Estimated by a model fitted to DFT

Q: What does ML-r2SCAN+rVV10 give for a Ta(100) (Im-3m)/Ho(10-11) (P63/mmc) junction?
A: The separation work is 3.33 J m⁻².

Q: What does ML-r2SCAN+rVV10 give for a Ti3B4(001) (Immm)/Ca3SiO(100) (Pnma) junction (remark: this method failed a lab check: work of separation)?
A: The separation work is 0.95 J m⁻².

Q: What does ML-r2SCAN+rVV10 give for P4/mmm PdHg(110) on P21/c As2S3(010) (remark: this method failed a lab check: work of separation)?
A: The separation work is 0.64 J m⁻².

Q: What does ML-r2SCAN+rVV10 give for a Ta2C(0001) (P-3m1)/As(0001) (R-3m) junction?
A: The separation work is 2.4 J m⁻².

Q: What does ML-r2SCAN+rVV10 give for a SrCuAs(10-12) (P63/mmc)/AgGaSe2(110) (I-42d) junction?
A: The separation work is 1.17 J m⁻².

Task: estimate the ML-r2SCAN+rVV10 result for an YRh2(110) (Fd-3m)/HfZrO4(102) (P21) [ferroelectric hafnia (210)] junction (remark: this method failed a lab check: work of separation).
Answer: separation work 1.97 J m⁻²

Q: What does ML-r2SCAN+rVV10 give for a TaN(100) (Fm-3m)/Ba4As2O(001) (I4/mmm) junction (remark: this method failed a lab check: work of separation)?
A: The separation work is 1.18 J m⁻².

Task: estimate the ML-r2SCAN+rVV10 result for a Nb4N5(001) (I4/m)/Cr3Si(100) (Pm-3n) junction.
Answer: separation work 3.26 J m⁻²